Learned estimates of DFT results

When the (010) surface plane of SnCdCaO4 (C2/m) is calculated with ML-r²SCAN, the height of occupied surface states above the valence-band maximum (VBM) is 0.391 eV.

When Cr2Mn3O8 (C2/m) is calculated with ML-r2SCAN+U+rVV10, the magnetic polarization J is 0.004 T.